ML estimates for materials that may not exist (not calculations)

BaTiO3/PbSn0.25Hf0.75O3, coherently strained to (001)-oriented SrTiO3; an ML model of a dielectric-dependent hybrid+SOC (remark: this method failed a lab check); valence band offset of BaTiO3 with respect to PbHf0.75Sn0.25O3 -0.42 eV
YSc0.75In0.25O3/SrSnO3 on CaZr0.5Ge0.5O3(001); an ML model of a dielectric-dependent hybrid+SOC (remark: this method failed a lab check); valence band offset of YSc0.75In0.25O3 with respect to SrSnO3 0.87 eV
KNb0.5Ta0.5O3/NaSbO3, coherently strained to (001)-oriented PbTiO3; an ML model of a dielectric-dependent hybrid+SOC (remark: this method failed a lab check); valence band offset of KTa0.5Nb0.5O3 with respect to NaSbO3 0.57 eV
β-Ga0.75Al1.25O3/β-Ga1.5Al0.5O3, coherently strained to (001)-oriented β-Al0.75Ga1.25O3; an ML model of a dielectric-dependent hybrid+SOC (remark: this method failed a lab check); valence band offset of β-Al1.25Ga0.75O3 with respect to β-Al0.5Ga1.5O3 -0.21 eV